This document contains no calculations or measurements, only machine-learned estimates of what each named method would give. Some random noise has been added.

The short answer is that the ML-HSE06 neutral-state binding energy for one Pt atom in an interstitial position next to an interstitial Na atom in silicon is 1.26 eV.
The ML-r2SCAN number for the segregation energy per atom (most stable interface position minus a position inside the semiconductor) of the HfOs/Si(110) interface with an extra Co atom between lattice sites (remark: an idealized interface) is -2.7 eV.
The ML-r2SCAN result for the dopant segregation energy (positive if the dopant prefers the semiconductor interior to every interface site) of substitutional Zn on the Ge site at the interface of Ge(110) with an overlayer of LaGe (remark: an idealized interface) is -0.8 eV.
Using ML-r2SCAN, we find that the segregation energy (energy change on moving the dopant from inside the semiconductor to its most stable interface site) for a single Zn atom replacing Si at the Zn/Si(111) interface (remark: an idealized interface) is -1.4 eV.
Applied to NiAl(110) in contact with YF3(010) (β-YF3 structure) across an interface containing Mn at 8.4 atoms per nm² (remark: not checked against measurements), ML-r2SCAN gives the relaxed adhesion energy (work per area to split the interface, minimized over which surface keeps the impurity) as 0.93 J/m².
ML-r2SCAN+rVV10 relaxed work of separation (impurity left on the energetically preferred surface) for an overlayer of Pb(001) on Si-ended Mo3Si(110) (A15 structure) with 2.5 atoms/nm² of S at the buried interface (remark: this method has passed no lab check, and failed one on pairs that react): 0.82 J/m2.
Result for Sn(100) on C-ended tungsten carbide-type WC(0001) with S at 12.5 atoms per nm² between them (remark: not checked against measurements), ML-r2SCAN level, work of separation after relaxation: 0.26 J/m2.
The ML-HSE06 prediction for the binding energy (cost of moving the two defects far apart, all species neutral) of vanadium at an interstitial site and an extra Ti atom between lattice sites side by side in cubic BN is 3.6 eV.
[ML-r2SCAN+rVV10] The work of separation after relaxation for Ce(001) on Ta2C(01-11) (anti-CdI2 structure) with 4.8 atoms/nm² of Mn where the two meet (remark: this method has passed no lab check, and failed one on pairs that react) is about 3.4 J/m².
Next is a dopant-vacancy complex of composition In3V in Ge after capturing one Zr atom in an interstitial position, where ML-HSE06 puts the interstitial detachment energy (cost of moving the added interstitial far from the cluster, all species neutral) at about 1.6 eV.
Property: neutral-pair binding energy; system: monolayer WS2 with the Si-on-S substitution sitting right next to one C atom in place of a host S atom; ML-HSE06 value: 1.9 eV.
According to ML-HSE06, the neutral-state binding energy for the Cl-on-Si substitution next to vanadium at a site normally held by Si in Si (Fd-3m) equals 2.30 eV.
The interfacial segregation energy that ML-r2SCAN assigns to a single Ti interstitial at the amorphous Ga2O3/Si(001) interface (remark: an idealized interface; a learned potential made the glass) is -1.8 eV.
We report the ML-r2SCAN interface segregation energy (lowest-energy interface site minus semiconductor bulk site) for a single Hf interstitial at the interface of Si(001) with an overlayer of WGe2 (remark: an idealized interface) as -2.6 eV.
Note that the ML-r2SCAN+rVV10 work of separation (relaxed separated slabs minus the joined interface, per unit area, with the impurity on its preferred side) for Ga(010) deposited over H at a dose of 6.0e14 cm^-2 on Nb2O5(111) (B-type pentoxide structure) (remark: this method failed a lab check: a work of adhesion's change between two substrates) is 0.5 J/m².
The ML-HSE06 prediction for the defect binding energy (pair and separate parts all uncharged, positive means bound) of SiGe, ordered as zinc blende (the real alloy is random) with substitutional Be on the Ge site sitting right next to the Cr_i defect is 2.09 eV.
